Surrogate-model predictions

Q: What does surrogate r2SCAN+rVV10 give for orthorhombic Ag$_{2}$O$_{3}$(110)/orthorhombic GaO$_{2}$H(100)?
A: The separation work is 0.75 J/m^2.